Estimated by a model fitted to DFT

Q: What does ML-r2SCAN+rVV10 give for a Pnma Fe$_{3}$C (010)/I4/mmm Pt$_{2}$Si (101) junction?
A: The interfacial work of separation is 3.97 J/m2.

Q: What does ML-r2SCAN+rVV10 give for the TiB (210) (FeB structure)/Pb (001) interface (remark: this method has passed no lab check, and failed one on pairs that react)?
A: The interfacial work of separation is 1.84 J/m2.

Q: What does ML-r2SCAN+rVV10 give for a R-3c NdAlO$_{3}$ (01-12)/Pca2$_{1}$ ZrO$_{2}$ (100) junction?
A: The interfacial work of separation is 2.49 J/m2.

Task: estimate the ML-r2SCAN+rVV10 result for an Im-3m Ta (110)/Pa-3 RuTe$_{2}$ (110) junction (remark: this method failed a lab check: work of separation).
Answer: interfacial work of separation 3.13 J/m2

Task: estimate the ML-r2SCAN+rVV10 result for a Pm-3m YZn (100)/I4/mcm Ta$_{2}$Ni (101) junction.
Answer: interfacial work of separation 3.79 J/m2

Q: What does ML-r2SCAN+rVV10 give for Fd-3m YPt2(111) on Pm-3m YbIn(110)?
A: The interfacial work of separation is 2.91 J/m2.

Q: What does ML-r2SCAN+rVV10 give for Fm-3m ThGe(100) on P42/mnm V8N(110)?
A: The interfacial work of separation is 3.35 J/m2.

Task: estimate the ML-r2SCAN+rVV10 result for a Cmcm Nb$_{2}$B$_{3}$ (010)/Fd-3m Bi$_{2}$Ru$_{2}$O$_{7}$ (100) junction.
Answer: interfacial work of separation 3.62 J/m2

Q: What does ML-r2SCAN+rVV10 give for C2/m BiSe2(100) on Fdd2 Au2O3(110)?
A: The interfacial work of separation is 1.77 J/m2.

Task: estimate the ML-r2SCAN+rVV10 result for Pm-3m BaNbO3(110) on Pnma CaSnO3(010) (remark: this method failed a lab check: work of separation).
Answer: interfacial work of separation 1.99 J/m2

Task: estimate the ML-r2SCAN+rVV10 result for a Fm-3m LaTe (100)/Fd-3m YPt$_{2}$ (110) junction.
Answer: interfacial work of separation 1.99 J/m2

Task: estimate the ML-r2SCAN+rVV10 result for Pm-3m ScPt(110) on P42/mnm NiF2(100) (remark: this method failed a lab check: work of separation).
Answer: interfacial work of separation 1.13 J/m2

Q: What does ML-r2SCAN+rVV10 give for Amm2 KNbO3(100) on F-43m CdS(100)?
A: The interfacial work of separation is 1.01 J/m2.

Q: What does ML-r2SCAN+rVV10 give for a P6$_{3}$/mmc Dy (0001)/R-3m HgIn (01-12) junction?
A: The interfacial work of separation is 2.21 J/m2.

Task: estimate the ML-r2SCAN+rVV10 result for a Pm-3m NiAl (110)/F-43m GaAs (111)A junction (remark: this method failed a lab check: work of separation).
Answer: interfacial work of separation 1.29 J/m2

Q: What does ML-r2SCAN+rVV10 give for a P2$_{1}$3 FeSi (110)/P2$_{1}$/c Ba$_{2}$TiO$_{4}$ (10-1) junction?
A: The interfacial work of separation is 1.46 J/m2.